At the ML-r2SCAN+SOC level, Rb2NaYCl6 in Fm-3m shows a r2SCAN band gap with spin-orbit coupling of 5.6 eV.
According to ML-r2SCAN+SOC, Ba₂Ti₄O₉F₂ in C2/m has a r2SCAN band gap with spin-orbit coupling of 2.9 eV.
At the ML-r2SCAN+SOC level, C₁₀H₈F₃NCl in P1̄ shows a r2SCAN band gap with spin-orbit coupling of 3.4 eV.
According to ML-r2SCAN+SOC, CsTl₄Br₅ in Immm has a r2SCAN band gap with spin-orbit coupling of 2.6 eV.